Estimates, from a fitted model

# ML-estimated fundamental band gap [eV]
Mg6Ga2SnSe11 | 2.2
Li2In2Ge0.95Al0.05S6 | 3.4
AlInCdSe₄ | 2.4
AgInOS | 1.8
BaCaS₂O₆ | 5.9
Cd₃Na₂Se₄ | 2.1
BiSBr₀.₉₂Cl₀.₀₈ | 1.9
GeCoS | 0.40
Ca₄B₅Cd₄O₁₅F | 4.5
Sr₉B₂C₄F₈ | 2.2
Ge₂.₅₅Si₀.₄₅Ru₂ | 0.41
Nd₀.₉₄Sm₀.₀₆ScO₃ | 5.5
K2CdBr4 | 4.3
La₂Se₂.₂₅O₀.₇₅ | 2.3
PrSiBS₅ | 3.1
Lu₀.₂₇Yb₀.₇₃VO₄ | 3.7
Rb₀.₉₉Cs₀.₀₁F | 10.2
AgSmS₂ | 2.2
Sm₄S₄O₃ (C2/m, #12) | 2.5
LiSe | 1.5
RbTb₉Cd₄Se₁₈ | 1.9
K₃SmP₂S₈ | 3.0
K₂Bi₈Se₃ | 0.38
Na10Ge2O9 (P21/c) | 3.9
SrAg₂SiSe₄ | 1.6
Mg₀.₀₂TeZn₀.₉₈ | 2.3
W₁₁Rb₆O₃₆ | 3.3
Ce2Co6Nb2O15 | 1.9
SrFBi₀.₆Y₀.₄S₂ | 1.3
AgTlSe₄Mo | 1.3
Bi₄Ga₂Te₃S₆ | 0.9
CoLiRbO₂ (P3̄m1, #164) | 2.4